Calculated results with some random noise added

HfO2 (space group P21/c), interstitial Fe diffusion, monoclinic, charge +3, unpaired electrons: 3; approximate HSE06 (remark: If the spin changes on the way, to 5 unpaired electrons, the barrier in r2SCAN could be as low as 3.09 eV; If the spin changes on the way, to 5 unpaired electrons, the barrier in HSE06 could be as low as 2.86 eV); migration energy (in all three dimensions) 3.9 eV
alpha-Al2O3 (space group R-3c), Si on Al's site next to interstitial H; approximate HSE06; binding energy (positive if they attract) (Si_Al(+1) + H_i(+1) → Si_Al–H_i(+2)) -1.01 eV